* monoclinic Sc4As2TeSe (P2/m): ML-r2SCAN, quasi-harmonic to first order r2SCAN-calculated average linear thermal expansivity at room temperature 12.0 10⁻⁶/K
* PbFCl-type barium hydride bromide, at T = 300 K: ML-r²SCAN isotopically pure lattice thermal conductivity 2.94 W m⁻¹ K⁻¹